Surrogate-model predictions

With ML-estimated r2SCAN+rVV10, we obtain for HoRh (111) [Pm$\bar{3}$m] on BaSnO$_3$ (110) [Pm$\bar{3}$m] (remark: this method failed a lab check: work of separation) a work per unit area to separate the interface into two free surfaces of 2.67 J/m².
With ML-estimated r2SCAN+rVV10, we obtain for TaN (10$\bar{1}$0) [P$\bar{6}$m2] on NbIr$_3$ (110) [Pm$\bar{3}$m] a work per unit area to separate the interface into two free surfaces of 3.28 J/m².
With ML-estimated r2SCAN+rVV10, we obtain for P42/mnm V8N(100) on P42/mnm GeO2(100) (remark: this method failed a lab check: work of separation) a work per unit area to separate the interface into two free surfaces of 5.12 J/m².
With ML-estimated r2SCAN+rVV10, we obtain for Li$_2$S (110) [Fm$\bar{3}$m] on ZrMo$_2$O$_8$ (001) [C2/c] a work per unit area to separate the interface into two free surfaces of 0.9 J/m².
Calculations on Ti$_3$Al (20$\bar{2}$1) [P6$_3$/mmc] on Pd$_4$S (100) [P$\bar{4}$2$_1$c] with ML-estimated r2SCAN+rVV10 yield a work per unit area to separate the interface into two free surfaces of 5.04 J/m².
With ML-estimated r2SCAN+rVV10, we obtain for Im-3m Cs(110) on I-42m NiSi3P4(102) (remark: this method failed a lab check: work of separation) a work per unit area to separate the interface into two free surfaces of 1.03 J/m².
With ML-estimated r2SCAN+rVV10, we obtain for HfB$_{12}$ (110) [Fm$\bar{3}$m] on Te$_2$O$_5$ (001) [P2$_1$] (remark: this method failed a lab check: work of separation) a work per unit area to separate the interface into two free surfaces of 2.37 J/m².
With ML-estimated r2SCAN+rVV10, we obtain for Ti$_5$Si$_3$ (10$\bar{1}$1) [P6$_3$/mcm] on Ti (10$\bar{1}$0) [P6$_3$/mmc] a work per unit area to separate the interface into two free surfaces of 4.04 J/m².
With ML-estimated r2SCAN+rVV10, we obtain for InF$_3$ (0001) [R$\bar{3}$c] on SiO$_2$ (101) [P4$_1$2$_1$2] a work per unit area to separate the interface into two free surfaces of 1.99 J/m².
With ML-estimated r2SCAN+rVV10, we obtain for TiSi$_2$ (001) [Cmcm] on Ni$_2$Si (101) [Pnma] a work per unit area to separate the interface into two free surfaces of 3.49 J/m².
Calculations on Cu (100) [Fm$\bar{3}$m] on RuIn$_3$ (001) [P4$_2$/mnm] with ML-estimated r2SCAN+rVV10 (remark: this method failed a lab check: work of separation) yield a work per unit area to separate the interface into two free surfaces of 2.23 J/m².
Calculations on V$_3$Sb (111) [Pm$\bar{3}$n] on CrGeTe$_3$ (0001) [R$\bar{3}$] with ML-estimated r2SCAN+rVV10 (remark: this method failed a lab check: work of separation) yield a work per unit area to separate the interface into two free surfaces of 2.2 J/m².
Calculations on P63/mmc Ti2AlN(0001) on Cmcm TlI(010) with ML-estimated r2SCAN+rVV10 (remark: this method failed a lab check: work of separation) yield a work per unit area to separate the interface into two free surfaces of 1.28 J/m².
With ML-estimated r2SCAN+rVV10, we obtain for Pm-3m NbIr3(100) on I-42d CuInS2(101) (remark: this method failed a lab check: work of separation) a work per unit area to separate the interface into two free surfaces of 2.55 J/m².
Calculations on ThSe (100) [Fm$\bar{3}$m] on Ir$_2$P (110) [Fm$\bar{3}$m] with ML-estimated r2SCAN+rVV10 yield a work per unit area to separate the interface into two free surfaces of 2.82 J/m².
Calculations on Ti (0001) [P6$_3$/mmc] on CaZn$_2$P$_2$ (10$\bar{1}$1) [P$\bar{3}$m1] with ML-estimated r2SCAN+rVV10 (remark: this method failed a lab check: work of separation) yield a work per unit area to separate the interface into two free surfaces of 2.29 J/m².
With ML-estimated r2SCAN+rVV10, we obtain for I4/mmm Pt2Si(101) on P61 In2Se3(10-10) (remark: this method failed a lab check: work of separation) a work per unit area to separate the interface into two free surfaces of 1.31 J/m².
With ML-estimated r2SCAN+rVV10, we obtain for Rh$_2$P (110) [Fm$\bar{3}$m] on TiAl$_3$ (112) [I4/mmm] a work per unit area to separate the interface into two free surfaces of 3.53 J/m².
Calculations on NbB (111) [Cmcm] on LaRh$_2$ (110) [Fd$\bar{3}$m] with ML-estimated r2SCAN+rVV10 yield a work per unit area to separate the interface into two free surfaces of 4.53 J/m².
Calculations on VB$_2$ (10$\bar{1}$1) [P6/mmm] on ScTe (10$\bar{1}$1) [P6$_3$/mmc] with ML-estimated r2SCAN+rVV10 yield a work per unit area to separate the interface into two free surfaces of 2.48 J/m².
Calculations on Ru$_5$Si$_3$ (010) [Pbam] on Sr$_2$PdO$_3$ (001) [Immm] with ML-estimated r2SCAN+rVV10 (remark: this method failed a lab check: work of separation) yield a work per unit area to separate the interface into two free surfaces of 1.82 J/m².
With ML-estimated r2SCAN+rVV10, we obtain for SrHfO$_3$ (001) [Pnma] on BiOF (001) [P4/nmm] a work per unit area to separate the interface into two free surfaces of 1.18 J/m².
With ML-estimated r2SCAN+rVV10, we obtain for P63/mmc V2AlC(0001) on Fm-3m K2Se(111) (remark: this method failed a lab check: work of separation) a work per unit area to separate the interface into two free surfaces of 0.42 J/m².
Calculations on ZrS (001) [P4/nmm] on NbGa$_3$ (101) [I4/mmm] with ML-estimated r2SCAN+rVV10 yield a work per unit area to separate the interface into two free surfaces of 1.11 J/m².
Calculations on Nb$_3$Se$_4$ (10$\bar{1}$0) [P6$_3$/m] on SiO$_2$ (100) [P4$_1$2$_1$2] with ML-estimated r2SCAN+rVV10 (remark: this method failed a lab check: work of separation) yield a work per unit area to separate the interface into two free surfaces of 1.8 J/m².
With ML-estimated r2SCAN+rVV10, we obtain for TiRe (111) [Pm$\bar{3}$m] on NiSb (10$\bar{1}$1) [P6$_3$/mmc] a work per unit area to separate the interface into two free surfaces of 4.04 J/m².
Calculations on RbF (100) [Fm$\bar{3}$m] on Rb$_2$S$_3$ (110) [Cmc2$_1$] with ML-estimated r2SCAN+rVV10 yield a work per unit area to separate the interface into two free surfaces of 0.21 J/m².
Calculations on Cr$_3$Si (111) [Pm$\bar{3}$n] on InSe (0001) [R3m] with ML-estimated r2SCAN+rVV10 (remark: this method failed a lab check: work of separation) yield a work per unit area to separate the interface into two free surfaces of 1.75 J/m².
With ML-estimated r2SCAN+rVV10, we obtain for P63/mmc Zr(10-11) on Pnma PbBr2(001) (remark: this method failed a lab check: work of separation) a work per unit area to separate the interface into two free surfaces of 2.15 J/m².
Calculations on ScB$_2$ (0001) [P6/mmm] on Si (100) [Fd$\bar{3}$m] with ML-estimated r2SCAN+rVV10 (remark: this method failed a lab check: work of separation) yield a work per unit area to separate the interface into two free surfaces of 3.43 J/m².
Calculations on C-ended W$_2$C (110) covered by Ce (111) with ML-estimated r2SCAN+rVV10 (remark: this method has passed no lab check, and failed one on pairs that react) yield a reversible work per unit area to separate the interface into two free surfaces of 4.11 J/m².
With ML-estimated r2SCAN+rVV10, we obtain for Pm-3m TbZn(100) on R-3m BaGeF6(10-10) (remark: this method failed a lab check: work of separation) a work per unit area to separate the interface into two free surfaces of 2.48 J/m².